Machine-learning estimates, not calculations

ML-HSE06 gives a B_C-Zn_C pair in zinc-blende silicon carbide (remark: shallow levels aren't counted) a (-/2-) thermodynamic transition level above the valence band edge of 1.78 eV. surrogate HSE06 gives an In_Si-Si_Hf pair in hafnon (hafnium silicate) (remark: shallow levels aren't counted) a (-/2-) thermodynamic transition level above the valence band edge of 5.55 eV. ML-predicted HSE06 gives a Ta_Be-Zr_Be pair in wurtzite beryllium oxide (space group P63mc, hexagonal) (remark: shallow levels aren't counted) a (-/2-) thermodynamic transition level above the valence band edge of 8.52 eV. ML-HSE06 gives a B_Al-Mn_i pair in α-alumina (remark: shallow levels aren't counted) a (4+/3+) thermodynamic transition level above the valence band edge of 0.33 eV. ML-predicted HSE06 gives a Li_Y-H_i pair in cubic yttrium oxide (remark: shallow levels aren't counted) a (2+/+) thermodynamic transition level above the valence band edge of 0.49 eV. estimated HSE06 predicts that an Al_Zn-Ni_i pair in sphalerite (zinc sulfide) (remark: shallow levels aren't counted) has a (3+/2+) thermodynamic transition level above the valence band edge of 0.16 eV. estimated HSE06 predicts that a S_N-V_Ga pair in wurtzite gallium nitride (space group P63mc, hexagonal) (remark: shallow levels aren't counted) has an acceptor ionization energy (0/-) of 1.5 eV. surrogate HSE06 predicts that a Be_Sn-Mg_Sn pair in rutile tin dioxide (space group P42/mnm, tetragonal) (remark: shallow levels aren't counted) has an acceptor ionization energy (0/-) of 1.19 eV. ML-predicted HSE06 predicts that a Cu_i-Cu_i pair in diamond cubic silicon (remark: shallow levels aren't counted) has a (2+/+) thermodynamic transition level above the valence band edge of 0.55 eV. ML-HSE06 predicts that a Si_B-Mn_i pair in c-boron nitride (remark: shallow levels aren't counted) has a (3+/2+) thermodynamic transition level above the valence band edge of 1.44 eV. estimated HSE06 gives a Zn_Sc-V_O pair in cubic scandium oxide (remark: shallow levels aren't counted) a (+/0) thermodynamic transition level above the valence band edge of 3.97 eV. ML-HSE06 gives Ca on Hf's site next to Li on Hf's site in monoclinic HfO2 (space group P21/c) (remark: shallow levels aren't counted) a (3-/5-) thermodynamic transition level above the valence band edge of 2.53 eV. ML-predicted HSE06 predicts that an Al_Si-Li_Si pair in alpha-quartz silica (space group P3221, trigonal) (remark: shallow levels aren't counted) has a (2+/+) thermodynamic transition level above the valence band edge of 0.01 eV. surrogate HSE06 predicts that a Ga_Hf-Mn_i pair in ordered Hf0.5Zr0.5O2 (space group Pc, monoclinic) (ordered arrangement of the alloy atoms) (remark: shallow levels aren't counted) has a (5+/4+) thermodynamic transition level above the valence band edge of 0.71 eV. ML-HSE06 predicts that a Ba_In-Hf_In pair in bixbyite indium oxide (space group Ia-3, cubic) (remark: shallow levels aren't counted) has a (+/0) thermodynamic transition level above the valence band edge of 0.51 eV. ML-estimated HSE06 predicts that a Cu_Zr-Mg_Zr pair in monoclinic zirconia (remark: shallow levels aren't counted) has a (+/0) thermodynamic transition level above the valence band edge of 0.55 eV.